Machine-learned estimates follow: all values approximate what the named method would give, and none is a calculation or measurement. Some random noise has been added.

Evaluating the energy of segregation (dopant at the optimal interface site minus dopant in the semiconductor) for a single Be atom replacing Si at the boundary between Si(110) and a film of Hf4CuSi4 (relaxed from COD 7213544) (remark: an idealized interface) with ML-predicted r2SCAN gives -2.6 eV.
Evaluating the interfacial segregation energy (energy at the preferred interface site, taking the semiconductor interior as zero) for interstitial Ti located at the Ge(111)/Hf3Si2 boundary (remark: an idealized interface) with ML-predicted r2SCAN gives about -3.3 eV.
What does ML-predicted r2SCAN give for the segregation energy per dopant atom of Si at a site normally held by Ge where Er5Si3 meets Ge(001) (remark: an idealized interface)? -0.30 eV.
If you need the segregation energy (final minus initial energy as the dopant leaves the semiconductor interior for the best interface site) for Mn at an interstitial site at the boundary between SiGe(110) and a film of SrSi (remark: an idealized interface), ML-predicted r2SCAN gives about -1.4 eV.
Method: ML-predicted r2SCAN; property: segregation energy (best interface site versus semiconductor bulk, negative values favour pile-up); structure: a single Sc interstitial at the interface of SiGe(110) with an overlayer of PdBi2 (remark: an idealized interface); value: about -2.7 eV.
If ML-predicted r2SCAN is used for substitutional As at the junction of ErPt3 and SiGe(001) (remark: an idealized interface), the resulting minimum segregation energy (interface minus semiconductor interior, at the most favourable site) is -0.8 eV.
According to ML-predicted r2SCAN, the best-site segregation energy for Hf5Ga3 on Si(001) with a single Pd interstitial at the interface (remark: an idealized interface) equals about -3.3 eV.
Estimated solute segregation energy (energy with the dopant at its preferred interface site less that with it in the semiconductor) for an interface between YPt2 (relaxed from COD 2310882) and Si(110) containing an extra Pd atom between lattice sites (remark: an idealized interface) (ML-predicted r2SCAN): -1.0 eV.
If you need the interface segregation energy (referenced to the dopant inside the semiconductor, negative if the best interface site attracts it) for Zr at an interstitial site at the Ga/Si(001) interface (remark: an idealized interface), ML-predicted r2SCAN gives -2.5 eV.
Entry for an interface between Bi (arsenic type) and Ge(111) containing one B atom in place of a host Ge atom (remark: an idealized interface): ML-predicted r2SCAN segregation energy (final minus initial energy as the dopant leaves the semiconductor interior for the best interface site) = 0.1 eV.
When one Zn atom in place of a host Si atom in the interfacial region of NbAu2 (relaxed from COD 1510446)/Si(111) (remark: an idealized interface) is treated with ML-predicted r2SCAN, the energy of segregation (dopant at the optimal interface site minus dopant in the semiconductor) is -1.62 eV.
Method: ML-predicted r2SCAN; property: bulk-to-interface transfer energy (dopant energy at the best interface site minus that in the semiconductor); structure: Ni3Si (Cu3Au type) on Ge(001) with P substituting for Ge at the interface (remark: an idealized interface); value: -1.4 eV.
Q: What is the ML-predicted r2SCAN interface segregation energy for substitutional Sb on the Si site in the interfacial region of amorphous Zr0.9Al0.1O1.95/Si(001) (remark: an idealized interface; a learned potential made the glass)? A: -0.31 eV.
